Calculated results with some random noise added

According to approximate HSE, substitutional As on the Si site next to substitutional As on the Si site in α-quartz SiO2 in P3_221, no. 154 (remark: the host may rearrange around As_Si–As_Si(0)) has a pairing energy (positive means attraction) for Fermi energy at mid-gap of 0.8 eV. According to approximate HSE, substitutional N on the O site next to substitutional C on the O site in ordered Hf0.5Zr0.5O2 in Pc, no. 7 (ordered alloy phase) (remark: the host may rearrange around C_O–N_O(+7); C_O–N_O(+7) may not be converged; the host may rearrange around C_O(+6); C_O(+6) may not be converged; a level of C_O–N_O may be missing) has a pairing energy (positive means attraction) for (C_O–N_O)⁺⁷ from C_O⁺⁶ + N_O⁺¹ of 0.35 eV.